Rough figures, taken from calculations and perturbed at random.

Modelling In in place of Ge or Si at the interface of Si on Si0.75Ge0.25(001) (1.66×10¹⁴ per cm²) (remark: the alloy is an ordered stand-in) with approximate DFT-r2SCAN, one finds that the partitioning energy (bulk Si minus bulk Si0.75Ge0.25) is about 0.1 eV.
The partition energy E_part (in In0.25Ga0.75As − in GaAs) obtained with approximate DFT-HSE06 for In0.25Ga0.75As on GaAs(001) with F incorporated interstitially at the interface (at a coverage of 1.56 × 10¹⁴ atoms cm⁻²) is -0.17 eV.
In the approximate DFT-r2SCAN description of interfacial O occupying As or P lattice sites in the In0.5Al0.5As/InP(001) heterostructure (at a coverage of 1.43 × 10¹⁴ atoms cm⁻²), the partition energy E_part (in In0.5Al0.5As − in InP) is about -0.78 eV.
This section concerns Li as an interstitial at the interface of Ge on Si0.25Ge0.75(001) (1.59×10¹⁴ per cm²) (remark: the alloy is an ordered stand-in), whose partitioning energy (bulk Ge minus bulk Si0.25Ge0.75) in approximate DFT-HSE06 is about 0.12 eV.
Going by approximate DFT-HSE06, the partition energy E_part (in In0.25Ga0.75As − in GaAs) for the In0.25Ga0.75As/GaAs(001) heterostructure with an interfacial As atom replaced by Sb (at a coverage of 1.56 × 10¹⁴ atoms cm⁻²) should be 0.11 eV.
The approximate DFT-r2SCAN data give the partition energy E_part (in In0.25Ga0.75As − in GaAs) for the In0.25Ga0.75As/GaAs(001) heterostructure with an interfacial As atom replaced by Se (at a coverage of 1.56 × 10¹⁴ atoms cm⁻²) as -0.13 eV.
Note that the approximate DFT-HSE06 dopant energy difference (Si0.5Ge0.5 interior minus Si interior) for P_Ge or P_Si at the Si0.5Ge0.5/Si(001) interface (at a coverage of 1.69 × 10¹⁴ atoms cm⁻²) (remark: the alloy is an ordered stand-in) is 0.12 eV.
When an interstitial copper impurity at the film-substrate interface of Si0.5Ge0.5 on Si(110) (at a coverage of 1.19 × 10¹⁴ atoms cm⁻²) (remark: the alloy is an ordered stand-in) is treated with approximate DFT-r2SCAN, the dopant energy difference (Si0.5Ge0.5 interior minus Si interior) is about 0.35 eV.
Based on approximate DFT-r2SCAN, the partition energy E_part (in In0.25Ga0.75As − in GaAs) for interfacial Al occupying Ga or In lattice sites in the In0.25Ga0.75As/GaAs(001) heterostructure (at a coverage of 1.56 × 10¹⁴ atoms cm⁻²) is estimated at about -0.1 eV.
Approximate DFT-r2SCAN | Sc replacing Al, Ga or In at the interface of In0.5Al0.5P grown on (001) In0.5Ga0.5P (at a coverage of 1.55 × 10¹⁴ atoms cm⁻²) | partition energy E_part (in In0.5Al0.5P − in In0.5Ga0.5P) | about 0.1 eV
For Te substituting for Ge or Si at the Si/Si0.75Ge0.25(001) interface (at a coverage of 1.66 × 10¹⁴ atoms cm⁻²) (remark: the alloy is an ordered stand-in), we find the approximate DFT-HSE06 partitioning energy (bulk Si minus bulk Si0.75Ge0.25) to be -0.1 eV.
Going by approximate DFT-HSE06, the partitioning energy (bulk Ge minus bulk Si) for the Ge/Si(110) heterojunction with Na incorporated interstitially at the interface (at a coverage of 1.59 × 10¹⁴ atoms cm⁻²) should be about -0.4 eV.
In this work, the dopant energy difference (Si0.5Ge0.5 interior minus Si interior) for Cl as an interstitial at the interface of Si0.5Ge0.5 on Si(111) (1.95×10¹⁴ per cm²) (remark: the alloy is an ordered stand-in) at the approximate DFT-HSE06 level is -0.31 eV.
We consider Zn replacing Ge or Si at the interface between Ge and the Si(111) substrate (at a coverage of 1.95 × 10¹⁴ atoms cm⁻²), for which the approximate DFT-r2SCAN partitioning energy (bulk Ge minus bulk Si) is about -1.0 eV.
This section concerns an interstitial chlorine impurity at the film-substrate interface of Si0.5Ge0.5 on Si(110) (at a coverage of 1.19 × 10¹⁴ atoms cm⁻²) (remark: the alloy is an ordered stand-in), whose dopant energy difference (Si0.5Ge0.5 interior minus Si interior) in approximate DFT-r2SCAN is -0.21 eV.
Property: partition energy E_part (in In0.5Al0.5As − in InP); system: interfacial Zn occupying Al or In lattice sites in the In0.5Al0.5As/InP(001) heterostructure (at a coverage of 1.43 × 10¹⁴ atoms cm⁻²); approximate DFT-HSE06 value: about -0.20 eV.
